Estimated by a model fitted to DFT

According to ML-estimated HSE06, one C atom in an interstitial position next to the Zn-on-Ga substitution in wurtzite GaN in P63mc has a defect-pair binding energy for Zn_Ga(-1) + C_i(0) → Zn_Ga–C_i(-1) of 0.51 eV. At the ML-predicted HSE06 level, the nearest-neighbour pair of substitutional I on the O site and the F_i defect in monoclinic HfO2 shows a binding energy of the complex formed via I_O(-1) + F_i(-1) → I_O–F_i(-2) of 0.65 eV. According to estimated HSE06, Hf on C's site next to P on Si's site in 3C-SiC has a binding energy (positive if they attract) (Hf_C(+1) + P_Si(+1) → Hf_C–P_Si(+2)) of 0.27 eV. According to estimated HSE06, Nb at a site normally held by Ga paired with the Hf-on-Ga substitution at nearest-neighbour distance in β-Ga2O3 has a reaction energy gain for Hf_Ga(+1) + Nb_Ga(+2) → Hf_Ga–Nb_Ga(+3) of -0.61 eV. According to ML-estimated HSE06, an As_O substitution paired with a N atom occupying an O site in α-quartz SiO2 has a charge-neutral pair binding energy of 2.11 eV. According to ML-HSE06, Hf on Al's site next to Sn on Al's site in wurtzite AlN has a binding energy for E_F pinned at mid-gap of -0.56 eV. At the ML-estimated HSE06 level, the 1NN complex of interstitial Mn with interstitial O in cubic BN shows a binding energy (positive if they attract) (between neutral defects) of 2.35 eV. According to surrogate HSE06, substitutional Zn on the Al site adjacent to one Co atom in an interstitial position in alpha-Al2O3 in R-3c has a binding energy with the Fermi level at the valence band's top of 0.07 eV. At the ML-estimated HSE06 level, Li at a site normally held by Zr and P at a site normally held by Zr side by side in monoclinic ZrO2 shows a binding energy at E_F = the conduction band's bottom of -0.42 eV. According to ML-estimated HSE06, a complex of lutetium in place of one germanium atom and a nitrogen atom at an interstitial site in tetragonal GeO2 has a binding energy evaluated at the conduction band's bottom of -0.04 eV. At the ML-HSE06 level, Ti on Si's site next to interstitial O in diamond cubic Si in Fd-3m shows a neutral binding energy of 0.36 eV. At the estimated HSE06 level, the Ga_Si-Y_Si complex in SiGe, ordered as zinc blende (the real alloy is random) shows a binding energy of the +1 complex of 0.33 eV.